Machine-learning estimates, not calculations

monoclinic hafnium oxide, vacant O site next to an interstitial N atom by surrogate HSE06 => pair binding energy (energy released on pairing) for Va_O[2+] + Nᵢ[2+] → (Va_O-Nᵢ)[4+] -0.22 eV
4H-silicon carbide [P6₃mc, No. 186], substitutional Zn impurity at the Si site next to a vacant C site by ML-HSE06 => pair binding energy (energy released on pairing) for Zn_Si[2−] + Va_C[0] → (Zn_Si-Va_C)[2−] 1.42 eV